Estimates from a network trained on simulations.

ML-r2SCAN with HSE06 band edges run on YGa on CdTe(001) (remark: this method failed a lab check) finished: electron Schottky barrier = 0.17 eV
ML-r2SCAN with HSE06 band edges run on AuSn on a ZnTe(110) substrate (remark: this method failed a lab check) finished: electron Schottky barrier = 1.22 eV
ML-r2SCAN with HSE06 band edges run on CoSi on a 6H-SiC(000-1) substrate (remark: this method failed a lab check) finished: electron Schottky barrier = 1.07 eV
ML-r2SCAN with HSE06 band edges run on CoSi2 on a c-BN(001) substrate (remark: this method failed a lab check) finished: electron Schottky barrier = 3.12 eV
ML-r2SCAN with HSE06 band edges run on La3Se4 on 4H-SiC(0001) (remark: this method failed a lab check) finished: electron Schottky barrier = 0.68 eV
ML-r2SCAN with HSE06 band edges run on PtSn on H-terminated diamond(001) (remark: this method failed a lab check) finished: electron Schottky barrier = 4.91 eV
ML-r2SCAN with HSE06 band edges run on RhTe2 on AlGaN2(000-1) (remark: this method failed a lab check) finished: electron Schottky barrier = 3.04 eV
ML-r2SCAN with HSE06 band edges run on ZrRh3 on an α-Ga2O3(11-20) substrate (remark: this method failed a lab check) finished: electron Schottky barrier = 0.68 eV
ML-r2SCAN with HSE06 band edges run on ScIr2 on an InP(001) substrate (remark: this method failed a lab check) finished: electron Schottky barrier = 0.19 eV
ML-r2SCAN with HSE06 band edges run on LaPd3 on InGaAs2(001) (remark: this method failed a lab check) finished: electron Schottky barrier = -0.20 eV
ML-r2SCAN with HSE06 band edges run on SnP3 on AlN(0001) (remark: this method failed a lab check) finished: electron Schottky barrier = 2.11 eV
ML-r2SCAN with HSE06 band edges run on ZrH on a Si(111) substrate (remark: this method failed a lab check) finished: electron Schottky barrier = 0.27 eV